formula & space group & case & theory & surface energy [J/m²] \\
\hline
Sr8Ca8Te7SO8(2 0 1) surface & P4/nmm & - & ML-r²SCAN & 0.65 \\
Mg3Zn3Sb6OsPd7 & P4/mmm & (210) surface & ML-r²SCAN & 0.91 \\